Learned estimates of DFT results (not simulated directly):

Compound & Space group & Case & Functional & Remark & Result \\
\hline
RbAl6O2N5 & P-4m2 & - & ML-r2SCAN meta-GGA & - & electron effective mass 0.48 m_e \\
In0.875Ga0.125As/Hg0.625Zn0.0625Cd0.3125Se on ZnTe(001) & - & - & ML-HSE06 with spin–orbit coupling & this method failed a lab check & hole barrier from the first layer into the second 0.32 eV \\
tetragonal In (101)/tetragonal CaHCl (001) & - & - & ML-r2SCAN+rVV10 & this method failed a lab check & work of separation 0.25 J/m² \\
junction between BaTiO3 and SrZrxTi1−xO3 (x = 0.25), pseudomorphic on NaTaO3(001) & - & - & an ML model of a dielectric-dependent hybrid with spin–orbit coupling & this method failed a lab check & hole barrier from the first layer into the second 0.45 eV \\
gamma-manganese tetraphosphide & - & substitutional O on the P site & ML-r2SCAN with HSE06 band edges & further charges may be stable & transition level above valence band (0/-1) 1.25 eV \\
Al3Sc(111) on TaB(101) (CrB structure) & - & - & ML-r2SCAN+rVV10 & this method failed a lab check & work of separation 3.34 J/m² \\
fcc elemental gallium & - & silver dissolved at low concentration & ML-r2SCAN meta-GGA & - & heat of solution from its element 0.28 eV \\
NaIn7CuSe2 & Imm2 & - & ML-r2SCAN meta-GGA & - & plasma frequency 3.79 eV \\
Sr3ZrAg4Ge3 & C2/m & - & ML-r2SCAN meta-GGA & - & plasma frequency 2.26 eV \\
Mn3Nb6O11 & P-3m1, no. 164 & - & ML-r2SCAN meta-GGA & - & electronic permittivity by r2SCAN 7.87 \\
C26H32Cl4N4O2Pt & P-1 & - & ML-r2SCAN, with HSE06's ε∞ & - & static dielectric constant 3.99 \\
amorphous As–Te–Se (49 at.% As, 10 at.% Te and 41 at.% Se) & - & - & an ML model of a learned potential & - & density 4.46 g/cm³ \\
Sc5Si3/GaN (0001) & - & - & ML-r2SCAN with HSE06 band edges & this method failed a lab check & electron barrier 0.40 eV \\
ML antimonene contacted by Cu (110) & - & - & ML-r2SCAN+rVV10 with HSE06 band edges & this method failed a lab check & electron barrier 0.67 eV \\
Cu3SbS2 & C2/m & - & ML-r2SCAN+rVV10 & - & formation energy -0.16 eV/atom \\
Sc15W8Ir24P12 & P-3 & - & ML-r2SCAN meta-GGA & - & predicted band gap 0.00 eV \\